A fitted model's guesses for real and hypothetical materials (not simulated directly)

ML-r²SCAN run on TlAg₂CaF₈ (space group #10) finished: Ranganathan–Ostoja-Starzewski anisotropy index = 3.5
ML-r²SCAN run on LaSi₃ (space group #221) finished: Ranganathan–Ostoja-Starzewski anisotropy index = 0.241
ML-r²SCAN run on Y₇Pd₃ (space group #186) finished: Ranganathan–Ostoja-Starzewski anisotropy index = 0.155
ML-r²SCAN run on LaCo₄Ge₆ (space group #121) finished: Ranganathan–Ostoja-Starzewski anisotropy index = 0.85
ML-r²SCAN run on Sb2Pt3AuAl4 (space group P-4m2) finished: Ranganathan–Ostoja-Starzewski anisotropy index = 0.44
ML-r²SCAN run on SrY₃Sc (space group #221) finished: Ranganathan–Ostoja-Starzewski anisotropy index = 1.19
ML-r²SCAN run on La₄ON (space group #129) finished: Ranganathan–Ostoja-Starzewski anisotropy index = 0.35
ML-r2SCAN+U run on Sr2MnTiO6 (space group P21/c) finished: Ranganathan–Ostoja-Starzewski anisotropy index = 0.048